Estimated by a model fitted to DFT

a R$\bar{3}$m MoB$_2$ (10$\bar{1}$4)/Pnma SnS (100) stack was studied in ML-predicted r²SCAN+rVV10 (remark: this method failed a lab check: work of separation), where its work of separation equals 0.93 J/m².
Within ML-predicted r²SCAN+rVV10, a P6$_3$/m Si$_3$N$_4$ (0001)/Fm$\bar{3}$m BaF$_2$ (111) stack is found to have a work of separation of 2.14 J/m².